The numbers that follow are not calculations or measurements: all are machine-learned estimates of what the specified method would give. Some random noise has been added.

What does ML-predicted HSE06 give for the binding energy E$_b$ (neutral pair from neutral constituents, positive = bound) of the cobalt-bromine pair (Co$_{\mathrm{Zn}}$–Br$_{\mathrm{S}}$) in zinc-blende ZnS? about 0.9 eV.
For Nb at an interstitial site at the plane of contact between HfOs and silicon(110) (remark: an idealized interface), we find the ML-predicted r²SCAN dopant segregation energy to be -2.3 eV.
For As on the Si sublattice at an interface site in the erbium monosilicide/SiGe(100) stack (remark: an idealized interface), the interface segregation energy (lowest-energy interface site minus semiconductor bulk site) at the ML-predicted r²SCAN level of theory is -2.2 eV.
The ML-predicted r²SCAN prediction for the dopant segregation energy (best interface site relative to the semiconductor interior, negative if the interface is preferred) of In on a host lattice site at the plane of contact between thallium and germanium(110) (remark: an idealized interface) is -0.9 eV.
With exchange and correlation described by ML-predicted HSE06, the binding energy of the complex (> 0 is attractive) for neutral defects for Hfᵢ–Pt_Si in zinc blende SiGe (ordered mixed crystal) is about 1.98 eV.
The value we adopt for the ML-predicted HSE06 E_bind (neutral defects, energy released on pairing) of Re on Ge's site next to interstitial C in diamond-cubic Ge (Fd-3m) is 2.5 eV.
Entry for an interface holding 6.7e14 Al atoms per square centimetre between platinum(001) and gallium phosphate (011̄2) (berlinite type) (remark: this method failed a lab check: a work of adhesion's change between two substrates): ML-predicted r2SCAN+rVV10 relaxed interfacial work of separation = 1.6 J m⁻².
For a system consisting of interstitial Cl at the interface of silicon(111) with an overlayer of palladium monogermanide (remark: an idealized interface), the ML-predicted r²SCAN best-site segregation energy is -2.8 eV.
